Properties predicted by machine learning for possibly hypothetical materials

With ML-r2SCAN with HSE06 band edges, we obtain for AlN(10-10) covered by YGa2 (remark: this method failed a lab check) an electron barrier of 2.4 eV.